Machine-learning estimates (not first-principles results)

We ran ML-r2SCAN with HSE06's shift on amorphous Ga19Sn11Se70 (remark: a learned potential made the glass; this method failed a lab check) and found that its predicted Tauc gap is 1.16 eV. We ran ML-DFT (r2SCAN) on Hf8Mn2Bi2As4Pd (space group P-62m) and found that its intrinsic resistivity at 300 K is 84 μΩ·cm. We ran ML-hybrid DFT (HSE06) on SrCd2P2 (space group I4/mmm) and found that its high-frequency dielectric constant ε_∞ is 10.0. When the S_Cr + Cr_S antisite pair in Cr(SO4)2 (space group P1) (charge: 0) is calculated with ML-DFT (r2SCAN), the energy required to interchange two atoms on nearby lattice sites is 2.18 eV.